A fitted model's guesses for possibly hypothetical materials (not calculations).

1. Ir(001) on Y2Si2O7(111) (thortveitite structure): ML-r2SCAN+rVV10 with HSE06 band edges n-type SBH 2.97 eV
2. La₂O₃ [Ia3̄], O vacancy (V_O): ML-HSE06 (remark: further charges may be stable) trap level Et − Ev (+1/0) 4.19 eV